Estimates, from a fitted model

compound | ML-estimated highest phonon frequency [cm⁻¹]
AlInO₃ (aluminum indium oxide) | 730
lithium aluminum disulfide | 470
Gd₄Au₂S₉ (gadolinium gold sulfide) (#60) | 370
Eu3AlWO9 | 820
Cu2MnSeO6 | 880
GdTbO₃ (gadolinium terbium oxide) | 600
CaB5S7Cl3 (Cmc21) | 1000
CrGeSe₃ | 350
LiRuC₂ (lithium ruthenium carbide) | 1300
NaVSF₄ | 730
AgGe₄Ir | 260
CsCl₀.₉₅Br₀.₀₅ | 110
SbCl₄.₇₅Br₀.₂₅ | 420
trititanium tetranitride (#166) | 740
PAuC₂ (#123) | 1800
LiNO₂ | 1400
Li5AgSe9Pb | 350
NiSi₆ (nickel silicide) | 450
FeH₄C₆Cl₂N₂ | 3300
Cs₂ReF₉ (cesium rhenium fluoride) | 710
Fe₁.₉₆Os₀.₀₄As (iron osmium arsenide) | 300
VS₁.₉₉AuO₀.₀₁ | 450
Yb₇Si₄Ru₄Pb₃ | 370
DyMn2AsO8 | 860
Fe₀.₁Si₀.₉H₀.₀₁₉O₁.₉₈₄ | 1300
LaCr3B4O12 | 1300
NaGeNO | 880
GeOs2C | 680
Zr₄YO₆ (zirconium yttrium oxide) | 600
Li₂Fe(WO₄)₂ | 890
LiS₃ (lithium sulfide) | 540
CoGaO₃ (cobalt gallium oxide) | 710